Surrogate-model predictions

Pmmn Cu3Al(100) on P42/mnm TiO2(100) was studied in ML-estimated r2SCAN+rVV10 (remark: this method failed a lab check: work of separation), where its work of interfacial separation equals 0.94 J/m2.